Surrogate-model predictions

Formula; Method; Remark; Result
Tb(0001) on top of Pa(110); ML-predicted r2SCAN+rVV10; -; work per unit area to separate the interface into two free surfaces 3.1 J/m^2
CuTe(001) on top of Rh(111); ML-predicted r2SCAN+rVV10; -; work per unit area to separate the interface into two free surfaces 1.7 J/m^2
YB2(10-11) on top of CdUO4(010); ML-predicted r2SCAN+rVV10; this method failed a lab check: work of separation; work per unit area to separate the interface into two free surfaces 2.3 J/m^2
InS(010) on top of RbHoS2(0001); ML-predicted r2SCAN+rVV10; -; work per unit area to separate the interface into two free surfaces 0.3 J/m^2
CoPt(100) on top of LaTaO4(100); ML-predicted r2SCAN+rVV10; this method failed a lab check: work of separation; work per unit area to separate the interface into two free surfaces 1 J/m^2
Ag2GeO3(001) on top of SnO2(110); ML-predicted r2SCAN+rVV10; -; work per unit area to separate the interface into two free surfaces 1.8 J/m^2
Ni3Ge(111) on top of TiAl(101); ML-predicted r2SCAN+rVV10; -; work per unit area to separate the interface into two free surfaces 4 J/m^2
ZnAl2Se4(100) on top of RuAs2(010); ML-predicted r2SCAN+rVV10; -; work per unit area to separate the interface into two free surfaces 0.6 J/m^2
Ta2C(01-11) on top of BaTiF6(01-12); ML-predicted r2SCAN+rVV10; this method failed a lab check: work of separation; work per unit area to separate the interface into two free surfaces 1 J/m^2
Cr3C2(100) on top of TaS2(0001); ML-predicted r2SCAN+rVV10; -; work per unit area to separate the interface into two free surfaces 2.5 J/m^2
Be(0001) coating on WSi-terminated W5Si3-type W5Si3(110); ML-predicted r2SCAN+rVV10; this method has passed no lab check, and failed one on pairs that react; reversible work per unit area to separate the interface into two free surfaces 4.2 J/m^2
CeO2(111) on top of cubic C(111); ML-predicted r2SCAN+rVV10; -; work per unit area to separate the interface into two free surfaces 2.7 J/m^2
AlB2(0001) on top of Sb2Te(0001); ML-predicted r2SCAN+rVV10; -; work per unit area to separate the interface into two free surfaces 0.6 J/m^2
NbIr(110) on top of Ru2Si(100); ML-predicted r2SCAN+rVV10; -; work per unit area to separate the interface into two free surfaces 5.8 J/m^2
Ir2Si(001) on top of Nb2B3(010); ML-predicted r2SCAN+rVV10; -; work per unit area to separate the interface into two free surfaces 4.9 J/m^2
Cmcm ZrGe2(010) on R-3 BaSnF6(10-10); ML-predicted r2SCAN+rVV10; this method failed a lab check: work of separation; work per unit area to separate the interface into two free surfaces 1.9 J/m^2
Cu(100) on top of HfH2(112); ML-predicted r2SCAN+rVV10; -; work per unit area to separate the interface into two free surfaces 2.5 J/m^2
Sr(111) coating on Si-terminated X1 oxyorthosilicate-type La2SiO5(010); ML-predicted r2SCAN+rVV10; this method failed a lab check: a work of adhesion's change between two substrates; reversible work per unit area to separate the interface into two free surfaces 0.8 J/m^2
NbRh3(111) on top of Ge(100); ML-predicted r2SCAN+rVV10; this method failed a lab check: work of separation; work per unit area to separate the interface into two free surfaces 3 J/m^2
BaBr2(100) on top of CdTe(110); ML-predicted r2SCAN+rVV10; -; work per unit area to separate the interface into two free surfaces 0.4 J/m^2
F-43m TiPtGe(100) on Pbcm CaNb2O4(100); ML-predicted r2SCAN+rVV10; -; work per unit area to separate the interface into two free surfaces 1.7 J/m^2
I41/amd Mo2N(100) on Im-3m Cr(110); ML-predicted r2SCAN+rVV10; -; work per unit area to separate the interface into two free surfaces 4 J/m^2
NdGa2(0001) on top of SiSe2(100); ML-predicted r2SCAN+rVV10; this method failed a lab check: work of separation; work per unit area to separate the interface into two free surfaces 1.6 J/m^2
PrOCl(001) on top of MgO(100); ML-predicted r2SCAN+rVV10; -; work per unit area to separate the interface into two free surfaces 0.3 J/m^2
Os(0001) coating on MnP-type PtSi(011); ML-predicted r2SCAN+rVV10; this method has passed no lab check, and failed one on pairs that react; reversible work per unit area to separate the interface into two free surfaces 3.7 J/m^2
Ir(001) coating on CrB-type VB(111); ML-predicted r2SCAN+rVV10; this method has passed no lab check, and failed one on pairs that react; reversible work per unit area to separate the interface into two free surfaces 6.2 J/m^2
Mo2B(001) on top of Li(110); ML-predicted r2SCAN+rVV10; -; work per unit area to separate the interface into two free surfaces 2.3 J/m^2
NdMg2(110) on top of B(11-20); ML-predicted r2SCAN+rVV10; this method failed a lab check: work of separation; work per unit area to separate the interface into two free surfaces 3.3 J/m^2
LaRh2(110) on top of LuIr2(110); ML-predicted r2SCAN+rVV10; -; work per unit area to separate the interface into two free surfaces 4.7 J/m^2
Cmcm TaB(010) on Pm-3n V3Si(100); ML-predicted r2SCAN+rVV10; -; work per unit area to separate the interface into two free surfaces 5.7 J/m^2
perovskite CaSnO3(100) on top of TmOI(001); ML-predicted r2SCAN+rVV10; -; work per unit area to separate the interface into two free surfaces 0.3 J/m^2
Ta2C(01-11) on top of Mg(10-10); ML-predicted r2SCAN+rVV10; -; work per unit area to separate the interface into two free surfaces 2.6 J/m^2